Machine-learning estimates, not calculations

P63/mmc Ru (10-11) grown on C2/c Y2SiO5 (11-1); ML-estimated r²SCAN+rVV10 (remark: this method failed a lab check: work of separation); interface separation energy: 1.36 J/m²
P63/mmc NiSb(10-10) on R-3m AgScO2(01-12); ML-estimated r²SCAN+rVV10 (remark: this method failed a lab check: work of separation); interface separation energy: 0.55 J/m²
Fm-3m Pd (110) grown on Fm-3m Ba2MgWO6 (100); ML-estimated r²SCAN+rVV10 (remark: this method failed a lab check: work of separation); interface separation energy: 1.61 J/m²
Pm-3m NiAl (110) grown on Pm-3m AuZn (111); ML-estimated r²SCAN+rVV10; interface separation energy: 2.58 J/m²